To the reader: each result here is what a machine-learned model estimates the named functional would give, not a calculation or measurement. Some random noise has been added.

In the case of an interface holding N at 2.2 atoms per nm² between TiAl(101) and PtCoO2(01-12) (remark: this method has passed no lab check, and failed one on pairs that react), the relaxed work of separation (impurity left on the energetically preferred surface) from ML-estimated r2SCAN+rVV10 is about 3.5 J/m^2.
For the defect in diamond cubic Si (Fd-3m, #227) made by adding the vanadium interstitial to a cluster of four Ga substituted next to a vacancy (remark: all defects neutral), we find the ML-estimated hybrid DFT (HSE06) stepwise interstitial binding energy to be 1.6 eV.
Note on Pt(001) on LiTaO3(10-10) with 2.8 Cl atoms per square nanometre between them (remark: this method failed a lab check: a work of adhesion's change between two substrates): relaxed separation work (lower of the values for leaving the impurity on the film or on the substrate) with ML-estimated r2SCAN+rVV10 is 0.4 J/m^2.
Applied to the Bi(0001)/Al-terminated V2AlC(0001) junction incorporating F at 7.8 atoms per nm² (remark: not checked against measurements), ML-estimated DFT (r2SCAN) gives the film-substrate work of separation (including relaxation, with the impurity remaining on the surface where it is more stable) as 0.0 J/m^2.
For the In-on-Ge substitution at the interface between ZrGe and Ge(110) (remark: an idealized interface), the interface segregation energy (referenced to the dopant inside the semiconductor, negative if the best interface site attracts it) expected from ML-estimated DFT (r2SCAN) is -1.0 eV.
If ML-estimated DFT (r2SCAN) is used for Cr3Si on SiGe(110) with the Fe interstitial at the interface (remark: an idealized interface), the resulting minimum segregation energy (interface minus semiconductor interior, at the most favourable site) is -3.1 eV.
The relaxed adhesion energy (work per area to split the interface, minimized over which surface keeps the impurity) obtained with ML-estimated r2SCAN+rVV10 for the Re(0001)/MoO2(-101) junction incorporating 0.15 ML of F (remark: this method has passed no lab check, and failed one on pairs that react) is about 2.3 J/m^2.
The ML-estimated hybrid DFT (HSE06) number for the complex binding energy (energy cost of separating the pair) for neutral defects of Pd on Be's site next to S on O's site in wurtzite BeO (P63mc) is 1.0 eV.
For one Cl atom in an interstitial position attached to a vacancy whose nearest neighbours include four Al in α-Ge, the ML-estimated hybrid DFT (HSE06) trapping energy (energy released when the neutral cluster binds one more neutral interstitial) is 4.9 eV.
The ML-estimated hybrid DFT (HSE06) prediction for the complex binding energy for neutral pair from neutral constituents (positive = bound) of Bi on Ge's site next to interstitial Co in diamond-cubic Ge (Fd-3m) is 0.62 eV.
Question: For a single Au interstitial sitting between the La2Ni3 film and the Si(110) surface (remark: an idealized interface), what is the energy of segregation (dopant at the optimal interface site minus dopant in the semiconductor) in ML-estimated DFT (r2SCAN)? Answer: about -3.9 eV.
For an overlayer of NiAl(110) on B-terminated ZrB2(0001) with 11.5 atoms/nm² of B at the buried interface (remark: not checked against measurements), the interfacial work of separation expected from ML-estimated DFT (r2SCAN) is about 2.3 J/m^2.
